Estimated by a model fitted to DFT

ML-estimated r2SCAN predicts that the -1 state of Li(Ga) diffusing via V(Ga) in GaSb (space group F-43m) (zinc-blende) has a migration barrier of 1.5 eV. ML-predicted HSE06 predicts that the -1 state of diffusing B interstitials in WSe2 (bulk 2H) has a migration enthalpy of 1.23 eV. surrogate r2SCAN predicts that Hf_i with charge +2 in Y2O3 (space group Ia-3) (bixbyite) has a migration barrier of 2.1 eV. ML-predicted r2SCAN predicts that S atom at an interstitial site in charge state -2 in rutile GeO2 has a migration energy of 0.57 eV. ML-estimated r2SCAN gives vacancy-assisted C on Mo sites (with V_Mo) in bcc Mo a migration energy of 1.49 eV. ML-r2SCAN gives Bi on the Si site paired with a Si vacancy in fluorite-type CoSi2 a migration barrier of 2.28 eV. estimated HSE06 predicts that migration of interstitial tungsten in In2O3 (space group Ia-3) (bixbyite, charge +2) has a migration barrier of 1.82 eV. ML-predicted r2SCAN predicts that the Hf interstitial with charge +2 in ZrO2 (tetragonal) has a kinetic barrier to long-range diffusion of 2.17 eV. ML-predicted HSE06 gives Mn in interstitial configuration [0] in rutile TiO2 an energy barrier for diffusion (excluding formation) of 0.64 eV. ML-r2SCAN gives the interstitial Pd atom in charge state 0 in zinc-blende GaP an energy barrier for diffusion (excluding formation) of 0.47 eV. ML-r2SCAN gives interstitial B, q = +3 in orthorhombic YF3 a migration barrier of 1.07 eV. ML-HSE06 predicts that Sb in interstitial configuration in charge state -1 in zinc-blende BAs has an energy barrier for diffusion (excluding formation) of 1.56 eV. ML-estimated r2SCAN predicts that mobile interstitial Pd in the 0 charge state in Sc2O3 (bixbyite) has a migration barrier of 0.99 eV. surrogate r2SCAN predicts that interstitial Au atoms in charge state -1 in CdTe (space group F-43m) (zinc-blende) has a long-range migration barrier of 0.74 eV. estimated r2SCAN predicts that Te_Ta + V_Ta complex in TaN (WC-type) has a migration enthalpy of 3.78 eV. ML-predicted HSE06 gives O(C) diffusing via V(C) carrying total charge 0 in C (space group Fd-3m) (diamond-cubic) an activation energy for migration of 6.7 eV. ML-estimated HSE06 predicts that substitutional In on the C sublattice diffusing with a C vacancy carrying total charge -2 in 4H-SiC has a rate-limiting migration barrier of 4.94 eV. estimated r2SCAN predicts that Se on interstitial sites in charge state 0 in Al2O3 (space group C2/m) (θ-phase) has a kinetic barrier to long-range diffusion of 0.2 eV. estimated r2SCAN predicts that the +1 state of diffusing I interstitials in Si (diamond-cubic) has a hopping barrier for long-range diffusion of 1.77 eV. ML-predicted r2SCAN gives La(i), q = +3 in BeO (space group P63mc) (wurtzite) a hopping barrier for long-range diffusion of 3.1 eV. ML-HSE06 gives the 0 state of vacancy-assisted S on O sites (with V_O) in SnO2 (rutile) a hopping barrier for long-range diffusion of 3.25 eV. ML-estimated HSE06 predicts that As(i) with charge +3 in cuprite Cu2O has an energy barrier for diffusion (excluding formation) of 0.89 eV. ML-r²SCAN gives interstitial vanadium diffusion in Al₅O₁₂Y₃ (space group Ia3̄d) (garnet, +3 charge state) a migration barrier of 1.12 eV. surrogate HSE06 predicts that I(i)(-1) in wurtzite AlN has a migration barrier of 1.3 eV.